A fitted model's guesses for known or invented materials:

crystal & theory & interface energy [J/m²] \\
\hline
Si(001) contacted by Nb$_{4}$N$_{5}$ & ML-r²SCAN & 1.56 \\
WNi4 on diamond(110) & ML-r²SCAN & 3.76 \\
CdSe(0001) contacted by Ti$_{2}$Ga & ML-r²SCAN & -0.10 \\
ZnSe(110) contacted by Sc$_{3}$In & ML-r²SCAN & -1.59 \\
β-Ga$_{2}$O$_{3}$(010) contacted by Nb$_{6}$C$_{5}$ & ML-r²SCAN & 1.52 \\
GaP(110) contacted by Nb$_{3}$Ga & ML-r²SCAN & 0.40 \\
ScGa on Ga2AsSb(110) & ML-r²SCAN & 0.00 \\
LaSi on InGaP2(110) & ML-r²SCAN & -0.74 \\
CdZnTe$_{2}$(001) contacted by Ir$_{2}$Si & ML-r²SCAN & 1.19 \\
GaN(000$\bar{1}$) contacted by NiSi & ML-r²SCAN & 1.35 \\
Rh2Sb on InP(110) & ML-r²SCAN & 0.19 \\
AlP(001) contacted by ScPd$_{3}$ & ML-r²SCAN & 0.50 \\
AlGaN$_{2}$(0001) contacted by Mo$_{3}$Ga & ML-r²SCAN & 2.00 \\
β-Ga$_{2}$O$_{3}$($\bar{2}$01) contacted by WGe$_{2}$ & ML-r²SCAN & 1.52 \\
Si(001) contacted by Ni & ML-r²SCAN & -1.27 \\
AlGaSb$_{2}$(001) contacted by Mg$_{2}$La & ML-r²SCAN & -1.00 \\